According to ML-r2SCAN+rVV10 with HSE06 band edges, Pb(111) on top of spinel-structured ZnGa₂O₄(001) has an electron barrier of 0.7 eV.
At the ML-r2SCAN+rVV10 with HSE06 band edges level, Re(0001) on top of rock salt-structured ScN(001) shows an electron barrier of -0.2 eV.
At the ML-r2SCAN+rVV10 with HSE06 band edges level, Nb(110) on top of rock salt-structured LiF(001) shows an electron barrier of 5.1 eV.
At the ML-r2SCAN+rVV10 with HSE06 band edges level, Os(0001) on top of rutile-structured MgF₂(100) shows an electron barrier of 3.2 eV.
According to ML-r2SCAN+rVV10 with HSE06 band edges, Bi(0001) on top of rhombohedral trifluoride-structured AlF₃(011̄2) has an electron barrier of 1.7 eV.
At the ML-r2SCAN+rVV10 with HSE06 band edges level, Cu₃Au(111) on top of rutile-structured ZnF₂(110) shows an electron barrier of 1.4 eV.
At the ML-r2SCAN+rVV10 with HSE06 band edges level, Os(0001) on top of lithium niobate-structured LiTaO₃(112̄0) shows an electron barrier of 1.8 eV.
At the ML-r2SCAN+rVV10 with HSE06 band edges level, Sb(0001) on top of Zr-terminated orthorhombic perovskite-structured CaZrO₃(010) shows an electron barrier of 3.0 eV.
At the ML-r2SCAN+rVV10 with HSE06 band edges level, TiAl(101) on top of β-YF3-structured YF₃(111) shows an electron barrier of 3.3 eV.
According to ML-r2SCAN+rVV10 with HSE06 band edges, Pt(111) on top of ilmenite-structured MgTiO₃(0001) has an electron barrier of 3.3 eV.
At the ML-r2SCAN+rVV10 with HSE06 band edges level, Ba(110) on top of orthorhombic perovskite-structured SrHfO₃(001) shows an electron barrier of 0.9 eV.
According to ML-r2SCAN+rVV10 with HSE06 band edges, NiAl(110) on SrMoO4(001) (scheelite structure) has an electron barrier of 0.8 eV.
According to ML-r2SCAN+rVV10 with HSE06 band edges, Bi(0001) on ThO2(110) (fluorite structure) has an electron barrier of 4.3 eV.
At the ML-r2SCAN+rVV10 with HSE06 band edges level, Pb(001) on MgSiN2(100) (β-NaFeO2 structure) shows an electron barrier of 3.3 eV.
According to ML-r2SCAN+rVV10 with HSE06 band edges, Ag(001) on top of scheelite-structured SrMoO₄(112) has an electron barrier of 1.0 eV.
At the ML-r2SCAN+rVV10 with HSE06 band edges level, CuZn(110) on top of fluorite-structured CdF₂(110) shows an electron barrier of 0.5 eV.
At the ML-r2SCAN+rVV10 with HSE06 band edges level, W(110) on TiO2-ended SrTiO3(001) (cubic perovskite structure) shows an electron barrier of 0.2 eV.
According to ML-r2SCAN+rVV10 with HSE06 band edges, CuPd(110) on SnO2-ended BaSnO3(001) (cubic perovskite structure) has an electron barrier of 0.4 eV.
At the ML-r2SCAN+rVV10 with HSE06 band edges level, Cu(111) on top of fluorite-structured CaF₂(110) shows an electron barrier of 4.6 eV.
According to ML-r2SCAN+rVV10 with HSE06 band edges, Ru(0001) on top of SiO₂(0001) (quartz type) has an electron barrier of 2.7 eV.
According to ML-r2SCAN+rVV10 with HSE06 band edges, Mg(0001) on top of fluorite-structured ThO₂(110) has an electron barrier of 2.0 eV.
At the ML-r2SCAN+rVV10 with HSE06 band edges level, Bi(0001) on top of β-NaFeO2-structured LiGaO₂(010) shows an electron barrier of 1.7 eV.
At the ML-r2SCAN+rVV10 with HSE06 band edges level, K(110) on top of Sr-terminated orthorhombic perovskite-structured SrHfO₃(010) shows an electron barrier of 1.7 eV.
At the ML-r2SCAN+rVV10 with HSE06 band edges level, Sc(0001) on LaPO4(001) (monazite structure) shows an electron barrier of 2.0 eV.
According to ML-r2SCAN+rVV10 with HSE06 band edges, Hf(0001) on top of TiO₂(101) (anatase type) has an electron barrier of 0.0 eV.
At the ML-r2SCAN+rVV10 with HSE06 band edges level, Pt₃Sn(111) on top of zircon-structured YVO₄(110) shows an electron barrier of 0.6 eV.
According to ML-r2SCAN+rVV10 with HSE06 band edges, Rh(111) on top of Ga₂O₃(0001) (corundum type) has an electron barrier of 2.1 eV.
At the ML-r2SCAN+rVV10 with HSE06 band edges level, Ti(0001) on top of rutile-structured ZnF₂(100) shows an electron barrier of 1.1 eV.
At the ML-r2SCAN+rVV10 with HSE06 band edges level, Fe(110) on top of trigonal boria-structured B₂O₃(011̄1) shows an electron barrier of 3.3 eV.
At the ML-r2SCAN+rVV10 with HSE06 band edges level, Tl(0001) on top of zircon-structured HfSiO₄(101) shows an electron barrier of 3.3 eV.
According to ML-r2SCAN+rVV10 with HSE06 band edges, Ta(110) on ZrO2-ended BaZrO3(001) (cubic perovskite structure) has an electron barrier of 0.9 eV.
According to ML-r2SCAN+rVV10 with HSE06 band edges, Ga(010) on top of HfO₂(210) (polar orthorhombic hafnia type) has an electron barrier of 2.4 eV.